Crystal  Functional  Remark  Estimated band gap energy by the Tauc method [eV]
amorphous 76HfO$_2$·17GeO$_2$·7MgO  ML-r²SCAN with HSE06's shift  a learned potential made the glass; this method failed a lab check  5.35
amorphous Hf60Si24Sc16 oxynitride with 59% N  ML-r²SCAN with HSE06's shift  a learned potential made the glass; this method failed a lab check  3.41
amorphous 53.6SnO$_2$·37.2SiO$_2$·9.3Ga$_2$O$_3$  ML-r²SCAN with HSE06's shift  a learned potential made the glass; this method failed a lab check  3.19
amorphous 42.9Ga$_2$O$_3$·34.3ZnO·22.9ZrO$_2$  ML-r²SCAN with HSE06's shift  a learned potential made the glass; this method failed a lab check  3.73
a-Ge$_{59}$Si$_{10}$Se$_{31}$  ML-r²SCAN with HSE06's shift  a learned potential made the glass; this method failed a lab check  0.66
amorphous 51.3Al$_2$O$_3$·16.8Na$_2$O·31.9TiO$_2$  ML-r²SCAN with HSE06's shift  a learned potential made the glass; this method failed a lab check  4.61
amorphous 98HfO$_2$·2Ta$_2$O$_5$  ML-r²SCAN with HSE06's shift  a learned potential made the glass; this method failed a lab check  5.29
a-Y$_{0.54}$Si$_{0.26}$Te$_{0.2}$O$_{1.258}$N$_{0.315}$  ML-r²SCAN with HSE06's shift  a learned potential made the glass; this method failed a lab check  3.73